Estimates, from a fitted model

Columns: ML-estimated volume per atom [Å³ per atom]; ML-estimated point of fusion [kelvins]; ML-estimated thermal expansion coefficient α [10⁻⁶/K]
Ni3LaH3O6 [P63/m], 9.66 1429 13.3
Bi6S13Sr4, 25.9 1251 16.7
Br2O3Pb2Ti, 20.6 1106 19.1
CdEu2Pd2, 24.2 1180 18.0
BaCrAs2, 24.1 1499 13.5
LiPb3Tb5, 26.9 1656 14.2
CuFeMo2O8, 12.70 1221 7.5
As2EuLi2O8Rb, 13.83 1301 13.7